ordered Sr0.5Ca0.5I2 (P2/c); ML-r²SCAN+rVV10 (remark: without LO-TO splitting); top optical phonon: 183 cm⁻¹
ClCo2F7Sr2 (P21/m); ML-r²SCAN+U (remark: without LO-TO splitting); top optical phonon: 501 cm⁻¹